| Formula | Symmetry | Functional | Estimated band gap Eg [eV] |
|---|---|---|---|
| Am9Pd2Cd4O14 | C2/m | ML-HSE06 hybrid DFT | 0.00 |
| BaMnRhO6 | P312, trigonal | ML-HSE06 hybrid DFT | 1.21 |
| CdMg4Te5 | R3m | ML-HSE06+D3 | 2.56 |
| Ca4AsNS | I4mm, tetragonal | ML-HSE06 hybrid DFT | 1.87 |